Estimates, from a fitted model

Table. ML-estimated T_m [K].
AlB: 1506
Rb2SI6 (Fm-3m): 737
Li2CdGeSe4: 1047
Ir0.13Sn0.87O2: 1903
SnLi2SeS: 1040
Pd3Rh: 1749
YPd: 1695
SnZnBaO4: 1738
TaLa3O7: 2482
GdCs3Cl6 (Fm-3m): 1054
W2SmCBr3Cl8: 621
In2Ca3P4: 1517
Hg2Tm (Imma): 1313
Re3Ge6.9Ga0.1: 1582
EuBr: 1237
TlPS2: 693
Ga1.98Sr0.02O3: 1992
SbSe (P6_3/mmc): 882
TbSeBr: 1499
ZrC2: 2803
AlRbBr4: 555
Hf3Bi: 1902
Ag0.14Na0.21In0.55I2 (Fd-3m): 563
Si3Ni5: 1448
Er2Rb3Br9: 1005
Rb2RuI6: 702
BiCsP2S6: 918
Ga5Lu3O12: 2114
La2B5F21: 621
EuClF: 1325
Ba2SiTe4: 1318
Zr4Se5: 1866